Formula & Functional & Remark & Effective gate work function φ_m,eff [eV] \\
\hline
crystalline Zr3HfC4 on amorphous HfSiO4 & ML-r²SCAN & a learned potential made the glass; this method failed a lab check & 4.7 \\
RuY on amorphous Al2O3 with 2 O/nm² between them & ML-r²SCAN & a learned potential made the glass; this method failed a lab check & 3.3 \\
film of crystalline Tl3NbC4 on a-HfO2 & ML-r²SCAN & a learned potential made the glass; this method failed a lab check & 4.0 \\
IrLa on amorphous ZrO2 with 4.5 O/nm² between them & ML-r²SCAN & a learned potential made the glass; this method failed a lab check & 3.6 \\
film of crystalline MoW on a-ZrO2 & ML-r²SCAN & a learned potential made the glass; this method failed a lab check & 4.0 \\
PdBa on amorphous SiO2 & ML-r²SCAN & a learned potential made the glass; this method failed a lab check & 2.8 \\
film of W3Tl on a-ZrO2 & ML-r²SCAN & a learned potential made the glass; this method failed a lab check & 4.2 \\
film of crystalline MoTcN2 on a-HfSiO4 & ML-r²SCAN & a learned potential made the glass; this method failed a lab check & 4.3 \\
film of crystalline Ta3NbC4 on a-Al2O3, interfacial oxygen 2 nm⁻² & ML-r²SCAN & a learned potential made the glass; this method failed a lab check & 4.9 \\
film of PtOs on a-SiO2 & ML-r²SCAN & a learned potential made the glass; this method failed a lab check & 4.9 \\
film of crystalline AlYC2 on a-Al2O3 & ML-r²SCAN & a learned potential made the glass; this method failed a lab check & 3.5 \\
film of Ag3Hf on a-Al2O3 & ML-r²SCAN & a learned potential made the glass; this method failed a lab check & 3.9 \\
film of rhenium on a-HfO2 & ML-r²SCAN & a learned potential made the glass; this method failed a lab check & 4.1 \\
film of GaMo on a-Al2O3 & ML-r²SCAN & a learned potential made the glass; this method failed a lab check & 4.1 \\
film of BiCa on a-ZrO2 & ML-r²SCAN & a learned potential made the glass; this method failed a lab check & 3.6 \\
film of crystalline Zr3SiC4 on a-Al2O3 & ML-r²SCAN & a learned potential made the glass; this method failed a lab check & 3.8 \\
film of Ti3Fe on a-Al2O3, interfacial oxygen 7 nm⁻² & ML-r²SCAN & a learned potential made the glass; this method failed a lab check & 3.7 \\
film of PbTa3 on a-HfO2 & ML-r²SCAN & a learned potential made the glass; this method failed a lab check & 4.1 \\
crystalline W3YN4 on amorphous HfSiO4 with 4.5 O/nm² between them & ML-r²SCAN & a learned potential made the glass; this method failed a lab check & 4.6 \\
film of Si3Ta on a-HfSiO4 & ML-r²SCAN & a learned potential made the glass; this method failed a lab check & 4.3 \\
film of Pb3Ta on a-SiO2 & ML-r²SCAN & a learned potential made the glass; this method failed a lab check & 4.0 \\
film of Y3Ru on a-ZrO2 & ML-r²SCAN & a learned potential made the glass; this method failed a lab check & 3.6 \\
film of YIn on a-ZrO2 & ML-r²SCAN & a learned potential made the glass; this method failed a lab check & 3.6 \\
film of crystalline WAlN2 on a-ZrO2, interfacial oxygen 4.5 nm⁻² & ML-r²SCAN & a learned potential made the glass; this method failed a lab check & 4.1 \\
film of crystalline Mn3TlN4 on a-HfO2 & ML-r²SCAN & a learned potential made the glass; this method failed a lab check & 4.2 \\
crystalline ZrLaN2 on amorphous ZrO2 with 7 O/nm² between them & ML-r²SCAN & a learned potential made the glass; this method failed a lab check & 3.6 \\
film of Be3Sn on a-ZrO2 & ML-r²SCAN & a learned potential made the glass; this method failed a lab check & 3.6 \\
crystalline PtRu on amorphous ZrO2 & ML-r²SCAN & a learned potential made the glass; this method failed a lab check & 4.9 \\
film of Co3Mn on a-ZrO2 & ML-r²SCAN & a learned potential made the glass; this method failed a lab check & 4.3 \\
film of Tl3W on a-ZrO2, interfacial oxygen 4.5 nm⁻² & ML-r²SCAN & a learned potential made the glass; this method failed a lab check & 4.5 \\
TiY on amorphous ZrO2 & ML-r²SCAN & a learned potential made the glass; this method failed a lab check & 3.6 \\
film of Ru3Bi on a-Al2O3 & ML-r²SCAN & a learned potential made the glass; this method failed a lab check & 4.3 \\